# Values estimated by a neural network for materials that may not exist (not calculations)

Calculations on the (100) surface plane of Na₂S₄SnZn (I4̄2m, no. 121) with ML-r²SCAN yield a surface energy of 0.3 J/m2. Calculations on ordered Mg₀.₅Cd₀.₅S (R3m, no. 160) with ML-HSE yield an electronic permittivity of 4.4.